Crystal; Symmetry; Method; Estimated band gap [eV]
orthorhombic Fr4Sn2Br3Cl9; Amm2; ML-G0W0 with spin-orbit coupling; 4.81
orthorhombic IrS2; Pnma; ML-hybrid DFT (HSE06); 1.03
orthorhombic Cd2ZnS3; Imm2; ML-HSE06+D3; 2.43
monoclinic Ca3SrMo2; C2/m; ML-hybrid DFT (HSE06); 0.00
Ca3SbP; Pm-3m; ML-GW (G0W0 from r2SCAN); 1.47
V15RhO48Cl16; Pm; ML-HSE06+D3; 1.85
rhombohedral IrAsS; R3m; ML-DD-r2SCANH with spin-orbit coupling; 1.76
trigonal Lu2Ga6WO15; P-3; ML-hybrid DFT (HSE06); 4.22
Cs5Cu5CdBi4; C2/m; ML-hybrid DFT (HSE06); 1.43
orthorhombic Sr2GeTe4; Ama2; ML-hybrid DFT (HSE06); 1.32
monoclinic Ag2SiS3; P2_1/c; ML-hybrid DFT (HSE06); 2.57
tetragonal Ag16Cu8AsP7S32; I-4; ML-hybrid DFT (HSE06); 1.99
hexagonal RbTlSc2S4; P-6m2; ML-hybrid DFT (HSE06); 2.20
trigonal BaSbAsO6; P312; ML-hybrid DFT (HSE06); 5.06
monoclinic Ba2BiSe4; P2_1/m; ML-hybrid DFT (HSE06); 0.00
Cs2TiCl6; C2/m; ML-hybrid DFT (HSE06); 3.55
LaInO3; Pnma; an ML model of an optimally tuned hybrid with spin-orbit coupling; 4.88
trigonal NaV2AsO8; P-3; ML-hybrid DFT (HSE06); 4.23
monoclinic AuI3; P2_1/c; ML-hybrid DFT (HSE06); 1.07
orthorhombic In12Ga11Sn2P23; Pmm2; ML-hybrid DFT (HSE06); 0.53
orthorhombic Mg4Nb3Fe16Rh; Cmcm; ML-hybrid DFT (HSE06); 0.00
monoclinic Sr2Ti3V2O13; P2_1/c; ML-hybrid DFT (HSE06); 4.05
monoclinic K2H4C2N4O; P2_1; ML-hybrid DFT (HSE06); 5.96
triclinic Ga4Fe6Br8Cl12O5; P-1; ML-hybrid DFT (HSE06); 2.46